Compound; Space group; Method; ħω_p [eV]
Nb4Be5Mn2Y2Si2; #12; ML-r2SCAN; 2.0
La2RhSe2; I4/mmm; ML-r2SCAN; 3.1